| Compound | Space group | Case | Theory | Remark | Result |
|---|---|---|---|---|---|
| LaZrTi2AlB | I4/mmm | - | ML-DFT-r2SCAN | - | interband ε2 (5 eV) 7.47 |
| Mn9Al10Ni6F40 | P3 | - | ML-r2SCAN+U+rVV10 | - | elastic constant (C11) 136 GPa |
| Bi2Ta2O7Cl2 | C2/m | - | ML-DFT-r2SCAN | - | total infrared intensity 21065 km/mol |
| CsCO2N4 | P-1 | - | ML-DFT-r2SCAN | - | electron mass (along c) 13.3 m_e |
| ordered In0.5Al0.5S | Pmn2_1 | - | ML-DFT-HSE06 | - | estimated least direct gap 1.98 eV |
| FrCsC5SO | Cm | - | ML-r2SCAN+rVV10 | - | Debye temperature 218 K |
| BaNa8Sr7Tl16Br40 | P63 | - | ML-r2SCAN+rVV10 shifted to the HSE06 gap | - | refractive index at 589 nm (along c) 2.01 |
| TaHfMoFe | F-43m | - | ML-DFT-r2SCAN | - | cohesive energy with spin-orbit coupling 6.01 eV/atom |
| amorphous Zr56Si44 oxide | - | - | ML-r2SCAN+rVV10 | a learned potential made the glass | mean coordination of the cations 5.22 |
| Ti2CBr2 | R-3m | - | ML-r2SCAN+rVV10 | - | states at Fermi level with spin-orbit coupling 0.209 per eV per atom |
| YRhAuAl5 | Imm2 | - | ML-DFT-r2SCAN | - | resistivity times mean free path 16.6 ×10⁻¹⁶ Ω m² |
| HfFePd6 | P4/mmm | - | ML-DFT-r2SCAN | - | longitudinal sound speed 4.94 km/s |
| Sr3Mo2O9 | R-3c | - | ML-DFT-r2SCAN | - | estimated gap slope with log volume 0.42 eV |
| Ag2BeGeS4 | P2_1/c | - | ML-DFT-r2SCAN | - | isochoric specific heat at 298 K 0.412 J/(g K) |
| Pt6GaSb | P4/mmm | - | ML-DFT-r2SCAN | - | colour CIELAB (L*) 82.5 |
| diyttrium trisulfide | Pnma | - | ML-r2SCAN shifted to the HSE06 gap | - | refractive index at 589 nm (along c) 2.85 |
| Rh2VAl | P4/mmm | - | ML-DFT-r2SCAN | - | lowest plasma frequency 3.97 eV |
| Y2ZrGe2 | P4/mbm | - | ML-DFT-r2SCAN | - | absorption of a small sphere in water (700 to 1350 nm) 6.48 μm²/μm³ |
| NdOs4As12 | Im-3 | - | ML-DFT-r2SCAN | - | reflectance (dip in reflectance) 43.4 % |
| LaAgOSe | P4bm | - | ML-DFT-r2SCAN | - | mean phonon frequency 172 cm-1 |
| SrTi2O5 | P-1 | at 300 K | ML-DFT-r2SCAN | - | tunnelling percent of conductivity 24.1 |
| Mn2CuIr3S8 | Pmmm | - | ML-DFT-r2SCAN | probably metallic, and in good metals electrons carry most of the heat | minimum lattice thermal conductivity 0.830 W/(m K) |
| YIn3S6 | P2_1/m | indium-site magnesium (Mg(In)), in the growth that favours it most | ML-r2SCAN with HSE06 band edges | further charges may be stable | formation energy with Fermi level at valence band top (charge 0) 1.08 eV |
| C10H18N2MnO8 | P21/c | - | ML-r2SCAN+rVV10 | - | estimated least direct gap 2.24 eV |